Machine-learning estimates, not calculations

P-3m1 TiSe2(0001) on Pm-3m LaPb3(111) | surrogate r2SCAN+rVV10 | work of interfacial separation 0.8 J/m2
Pm-3m LaSn3(110) on Fm-3m Li2Se(110) | surrogate r2SCAN+rVV10 (remark: this method failed a lab check: work of separation) | work of interfacial separation 0.56 J/m2
Cmc21 MoP2(010) on Im-3m Na(110) | surrogate r2SCAN+rVV10 | work of interfacial separation 1.37 J/m2
film of SrHg (111) [Pm-3m] on YPt2 (111) [Fd-3m] | surrogate r2SCAN+rVV10 | work of interfacial separation 2.48 J/m2
Fddd Sc2Te3(001) on Pnma SrHfO3(001) | surrogate r2SCAN+rVV10 | work of interfacial separation 1.48 J/m2
film of Ag (110) [Fm-3m] on Nb2B3 (010) [Cmcm] | surrogate r2SCAN+rVV10 | work of interfacial separation 2.57 J/m2
film of Pd3Te2 (110) [Cmcm] on TiAl (110) [P4/mmm] | surrogate r2SCAN+rVV10 | work of interfacial separation 3.14 J/m2
film of FeCo (110) [Pm-3m] on NbP (101) [I41md] | surrogate r2SCAN+rVV10 | work of interfacial separation 3.99 J/m2
Fm-3m Pd(110) on I-42m Cu2CdGeSe4(001) | surrogate r2SCAN+rVV10 (remark: this method failed a lab check: work of separation) | work of interfacial separation 1.58 J/m2
film of LaZn5 (11-21) [P6/mmm] on YbSi2 (11-20) [P6/mmm] | surrogate r2SCAN+rVV10 | work of interfacial separation 1.81 J/m2
P63/mmc Tb(10-10) on P63/mmc ScAl3C3(0001) | surrogate r2SCAN+rVV10 (remark: this method failed a lab check: work of separation) | work of interfacial separation 2.58 J/m2
Fm-3m Al(110) on R-3 ZnPtF6(01-12) | surrogate r2SCAN+rVV10 (remark: this method failed a lab check: work of separation) | work of interfacial separation 1.45 J/m2
Immm Nb3B4(001) on Fm-3m Pd(111) | surrogate r2SCAN+rVV10 | work of interfacial separation 5.05 J/m2
Pm-3m HoTl(111) on Ibam Ti6Ge5(110) | surrogate r2SCAN+rVV10 | work of interfacial separation 2.6 J/m2
C2/m Ni3Sn4(100) on P63/mmc GaS(0001) | surrogate r2SCAN+rVV10 (remark: this method failed a lab check: work of separation) | work of interfacial separation 0.97 J/m2
film of LiGa (111) [Fd-3m] on Zr5Te4 (100) [I4/m] | surrogate r2SCAN+rVV10 | work of interfacial separation 0.55 J/m2
Pnma ScAlO3(001) on R-3 MgPdF6(01-12) | surrogate r2SCAN+rVV10 | work of interfacial separation 1.45 J/m2
film of ScGe (111) [Cmcm] on In (001) [I4/mmm] | surrogate r2SCAN+rVV10 | work of interfacial separation 1.26 J/m2
Pm-3n Mo3Si(111) on Pm-3m LaPb3(111) | surrogate r2SCAN+rVV10 | work of interfacial separation 2.54 J/m2
film of Rb2PtS2 (001) [Immm] on SrF2 (111) [Fm-3m] | surrogate r2SCAN+rVV10 | work of interfacial separation 0.27 J/m2
C2/m HgCdO2(100) on P-3m1 MgCl2(0001) | surrogate r2SCAN+rVV10 | work of interfacial separation 0.31 J/m2
Zn (0001)–Si2N2O (010) interface | surrogate r2SCAN+rVV10 (remark: this method failed its lab check) | work of separation (WoS) 1.19 J/m2
film of NbAs (101) [I41md] on SrMg2N2 (0001) [P-3m1] | surrogate r2SCAN+rVV10 (remark: this method failed a lab check: work of separation) | work of interfacial separation 1.45 J/m2
film of TaSi2 (10-10) [P6422] on Pt2Si (100) [I4/mmm] | surrogate r2SCAN+rVV10 | work of interfacial separation 3.16 J/m2
film of VB2 (10-11) [P6/mmm] on YZn (110) [Pm-3m] | surrogate r2SCAN+rVV10 | work of interfacial separation 2.94 J/m2
Fm-3m BaF2(111) on R-3 BiI3(0001) | surrogate r2SCAN+rVV10 | work of interfacial separation 0.26 J/m2
Pm-3m TbHg(100) on I4/mcm Ta2Ni(110) | surrogate r2SCAN+rVV10 | work of interfacial separation 3.73 J/m2
film of Rh (100) [Fm-3m] on SrNbO3 (010) [Pnma] | surrogate r2SCAN+rVV10 | work of interfacial separation 3.13 J/m2
Cmcm ZrSi(001) on R-3 CaMgC2O6(10-14) | surrogate r2SCAN+rVV10 (remark: this method failed a lab check: work of separation) | work of interfacial separation 1.01 J/m2
film of Ca2Sn (001) [Pnma] on Si (100) [Fd-3m] | surrogate r2SCAN+rVV10 | work of interfacial separation 1.79 J/m2
film of Nb2B3 (010) [Cmcm] on Rh (111) [Fm-3m] | surrogate r2SCAN+rVV10 | work of interfacial separation 5.21 J/m2
film of TiO2 (101) [I41/amd] on GaN (11-20) [P63mc] | surrogate r2SCAN+rVV10 | work of interfacial separation 0.94 J/m2